Properties predicted by machine learning (not simulated directly):

We ran an ML model of a dielectric-dependent hybrid+SOC on the β-(In0.25Ga0.75)2O3–β-(Al0.625Ga0.375)2O3 heterointerface on a (−201) β-Ga2O3 substrate (remark: this method failed a lab check) and found that its CBO (β-Al1.25Ga0.75O3 relative to β-In0.5Ga1.5O3) is 1.2 eV.
When Co2NbSi [Ama2] is calculated with ML-DFT-r2SCAN, the predicted Eg is 0.0 eV.
We ran ML-DFT-r2SCAN on the La18HoZn6FeC5 (110) surface [Cmmm] and found that its F adsorption energy (r2SCAN) is -3.1 eV.
We ran ML-DFT-r2SCAN on the (151) surface of TaSc [Cmmm] and found that its vacuum work function is 3.4 eV.
When the La3Ge6SbSe12 (11-1) surface [P-1] is calculated with ML-r2SCAN+rVV10, the surface energy σ is 0.4 J m⁻².
We ran ML-r2SCAN+D3 on amorphous As17Ge14Si10Se41Te18 (remark: a learned potential made the glass) and found that its predicted band gap excluding tail states is 1.5 eV.
We ran ML-DFT-r2SCAN on Ba2MgIn2O6 [I4/mmm] and found that its electron band mass is 0.3 m_0.
When Zr6PtTi2 on CdZnTe2(110) is calculated with ML-DFT-r2SCAN, the interface energy E_int is 0.0 J m⁻².
When the LiHoCdP2 (011) surface [Pnma] (from the bulk band edges) is calculated with ML-DFT-HSE06 (remark: 4f levels left out), the ionisation energy is 4.0 eV.
We ran ML-DFT-r2SCAN on InMoO3 [Pc] and found that its average linear thermal expansion coefficient at 300 K is 6 10⁻⁶/K.
When Hg0.1875Zn0.8125Se/GaAs0.8125Sb0.1875 on GaAs(110) is calculated with ML-HSE06+SOC (remark: this method failed a lab check), the CBO (GaAs0.8125Sb0.1875 relative to Hg0.1875Zn0.8125Se) is 0.3 eV.
We ran ML-DFT-r2SCAN on a pair of Mg_Te and Te_Mg antisite defects in MgTeO4 [P2/c] (charge: 0) and found that its formation energy of a pair of neighbouring anti-site defects is 4.8 eV.
We ran ML-DFT-HSE06 on CuTl2O5 [Pbam] and found that its E_form is -0.4 eV per atom.
We ran ML-r2SCAN+rVV10 on C12H16B2CaO6 [P-1] and found that its electron band mass is 7 m_0.
We ran ML-DFT-r2SCAN on amorphous SiO2/HfO2 with an oxide layer of 75% Tm and 25% Sm (remark: a learned potential made the glass; this method failed a lab check; the HfO2 is largely crystalline) and found that its ΔVth is -0.31 V.
When AuCu on Si(100), with H segregation is calculated with ML-r2SCAN with HSE06 band edges (remark: this method failed a lab check), the n-type SBH is 0.6 eV.
When the YAgO2 (100) surface [Fd-3m] is calculated with ML-DFT-r2SCAN, the surface energy σ is 0.8 J m⁻².
We ran ML-r2SCAN+U on MnCrTeO6 [P21212] (at 300 K) and found that its phonon thermal conductivity of the isotopically pure crystal is 6 W/(m·K).
When Na2Hg2CdS4 [Pbcn] is calculated with ML-r2SCAN+rVV10, the E_form is -0.7 eV per atom.
We ran ML-DFT-r2SCAN on Ba2Y7Sn2Mo2N11 [P3m1] and found that its shear modulus G is 70 GPa.
When the In0.8125Ga0.1875As0.4375P0.5625–In0.875Ga0.125As0.3125P0.6875 heterointerface on a (110) GaSb substrate is calculated with ML-HSE06+SOC (remark: this method failed a lab check), the CBO (In0.875Ga0.125As0.3125P0.6875 relative to In0.8125Ga0.1875As0.4375P0.5625) is 0.0 eV.
When the (110) surface of Zr2Nb4InS9 [F-43m] is calculated with ML-DFT-r2SCAN, the vacuum work function is 4.3 eV.
When Sn10H7BrO22 [C2/m] is calculated with ML-r2SCAN+rVV10, the electron band mass is 0.4 m_0.
We ran an ML model of a dielectric-dependent hybrid+SOC on the Ba0.5Ca0.5ZrO3–Sr0.5Ca0.5HfO3 heterointerface on a (001) La0.5Bi0.5In0.5Y0.5O3 substrate (remark: this method failed a lab check) and found that its VBO (Ba0.5Ca0.5ZrO3 relative to Sr0.5Ca0.5HfO3) is 0.0 eV.